The following values are all machine-learning estimates of the named functional's results, rather than calculations or measurements. Some random noise has been added.

Question: For the (F_Se + C_i) complex in 2H-WSe2 (P63/mmc), what is the pairing energy (neutral defects, positive if bound) in ML-HSE06? Answer: 2.84 eV.
This section concerns tin dioxide (110) covered first with B at an areal density of 2.3 nm^-2 and then with aluminum(111) (remark: not checked against measurements), whose work of adhesion (energy per area to part the interface into relaxed surfaces, leaving the impurity where the energy is lower) in ML-r2SCAN is 1.55 J/m².
The segregation energy (final minus initial energy as the dopant leaves the semiconductor interior for the best interface site) that ML-r2SCAN assigns to a single H interstitial at an interface site in the strontium monosilicide (relaxed from COD 1538529)/silicon(110) stack (remark: an idealized interface) is about -1.4 eV.
Using ML-HSE06, we find that the Eb (energy cost of separating the pair) for neutral pair from neutral constituents for the (V(C) + Ag(Si)) complex in 3C-carborundum is 4.4 eV.
Method: ML-HSE06; property: complex binding energy for neutral defects (> 0 is attractive); structure: Cu_i-Mg_Ge in Ge; value: 1.3 eV.
Modelling cobalt aluminide (110) on C54-structured titanium disilicide (001) with 12.8 atoms/nm² of N between them (remark: not checked against measurements) with ML-r2SCAN, one finds that the relaxed separation energy per unit area is about 1.2 J/m².
Note on titanium nitride (001) on lithium tantalate (11$\bar{2}$0) with 3.7 N atoms per square nanometre trapped beneath the film (remark: not checked against measurements): work of adhesion (energy per area to part the interface into relaxed surfaces, leaving the impurity where the energy is lower) with ML-r2SCAN is about 2.1 J/m².
The ML-HSE06 result for the binding energy (positive if they attract) (between neutral defects) of an antimony–iron defect pair (Sb_N–Fe_i) in AlN is 1.1 eV.
Method: ML-r2SCAN; property: segregation energy (minimum dopant energy over interface sites minus its energy within the semiconductor); structure: the Ti$_x$Zr$_{1-x}$O$_2$ (x = 0.8)/germanium(100) interface with Sn at a site normally held by Ge (remark: an idealized interface; a learned potential made the glass); value: about -0.3 eV.
With the ML-HSE06 functional, the binding energy (positive if they attract) (between neutral defects) for a ruthenium atom occupying a tin lattice site neighboring a zirconium interstitial defect in α-SnO (P4/nmm, #129) works out to 3.4 eV.
The overall binding energy obtained with ML-HSE06 for a vacancy whose nearest neighbours include two Sb and two N in silicon-I (remark: all defects neutral) is about 8.3 eV.
Evaluating the binding energy Eb (neutral defects, isolated defects minus complex) for a substitutional Bi impurity paired with a substitutional Ru impurity (BiC–RuC) in diamond (C) with ML-HSE06 gives 3.0 eV.
Going by ML-HSE06, the pairing energy for neutral defects (positive means attraction) for the Cu-vacancy pair (Cu_i–Va_Mg) in rock-salt magnesium monoxide should be 8.8 eV.
Question: For an interstitial Cr atom at the interface of Re$_2$P (relaxed from COD 9009204) on silicon(100) (remark: an idealized interface), what is the segregation energy (best interface site versus semiconductor bulk, negative values favour pile-up) in ML-r2SCAN? Answer: about -2.37 eV.
